Please note that all values here are machine-learned estimates of the indicated method's results, not actual calculations or measurements. Some random noise has been added.

As for a layer of Ir(111) on a substrate of V-terminated VB2(0001) with B at 0.56 monolayer coverage sandwiched between them (remark: this method has passed no lab check, and failed one on pairs that react), the interfacial work of separation (both surfaces relaxed, impurity retained by the one that binds it more strongly) with estimated r2SCAN+rVV10 comes out at about 4.8 J/m².
Evaluating the relaxed work of separation (impurity left on the energetically preferred surface) for Ag(111) in contact with LaAlO3(10-14) across an interface containing 8.6 N atoms per square nanometre (remark: not checked against measurements) with estimated r²SCAN gives about 0.1 J/m².
Within the estimated r²SCAN approximation, the relaxed film-substrate work of separation for Tl(0001) bonded to ZrC(001) with 7.4 atoms of O per square nanometre in between (remark: not checked against measurements) takes the value 0.4 J/m².
Estimated HSE06 predicts the pairing energy (energy released on pairing) for neutral defects for an antimony–niobium defect pair (Sb_Zn–Nbᵢ) in zinc-blende ZnS to be 3.2 eV.
For interstitial N next to interstitial Zn in zinc-blende GaSb (F-43m), the estimated HSE06 association energy (neutral pair from neutral constituents, > 0 is attractive) is 2.1 eV.
With estimated r²SCAN, the segregation energy per dopant atom for the F_i defect where ScAl3 (Cu3Au type) meets Si(110) (remark: an idealized interface) is -2.13 eV.
Next is an extra C atom between lattice sites added to a vacant site bordered by two As in substitutional positions in diamond-cubic Ge (Fd-3m) (remark: all defects neutral), where estimated HSE06 puts the incremental interstitial binding energy at 2.5 eV.
With exchange and correlation described by estimated HSE06, the E<sub>bind</sub> (positive means attraction) for neutral defects for the Ta<sub>Ge</sub>–Hf<sub>i</sub> complex in zinc blende Si<sub>0.5</sub>Ge<sub>0.5</sub> (modeled as an ordered alloy) is 1.73 eV.
Modelling the Na(i)–Na(Si) pair in zinc blende Si0.5Ge0.5 (chemically ordered alloy) with estimated HSE06, one finds that the pair binding energy for neutral pair from neutral constituents (positive means attraction) is about 2.02 eV.
In estimated HSE06, the binding energy (positive if they attract) (between neutral defects) associated with a substitutional Br dopant neighboring a substitutional Br dopant in Si (silicon) is 2.6 eV.
Using estimated HSE06, we find that the incremental interstitial binding energy for Si-I containing an extra Fe atom between lattice sites attached to a monovacancy with four Sb substituted in its first shell (remark: all defects neutral) is 1.36 eV.
Estimated r2SCAN+rVV10 predicts the work of separation for the Ag(111)/IrO2(100) interface after the addition of S at an areal density of 9.9 nm^-2 (remark: this method has passed no lab check, and failed one on pairs that react) to be about 0.66 J/m².
